compound; symmetry; system; method; remark; result
NaCa3AgBr8; I-4c2; at 300 K; ML-r²SCAN+rVV10; -; isotopically pure lattice thermal conductivity 0.5 W/(m K)
melt-quenched amorphous SiO2-doped Sc2O3 (24.6 mol% SiO2); -; -; ML-r²SCAN+rVV10; a learned potential made the glass; density 3.6 g/cm³